Learned estimates of DFT results for materials that may not exist (not simulated directly).

[ML-DFT-r2SCAN] Hg3CdIrO6 [C2/c, no. 15], for T = 300 K: lattice thermal conductivity without isotope scattering = 3 W m-1 K-1
[ML-r2SCAN+rVV10] Zn17Cd7SeS23 [C2221, no. 20]: predicted band gap = 2.1 eV
[ML-r2SCAN with HSE06's shift] amorphous Ge16Sb4Se80 (remark: a learned potential made the glass; this method failed a lab check): predicted Tauc-plot optical bandgap = 1.6 eV
[ML-DFT-r2SCAN] Ca4Al4Zn4InGa6Bi [P-4m2]: predicted band gap = 0.0 eV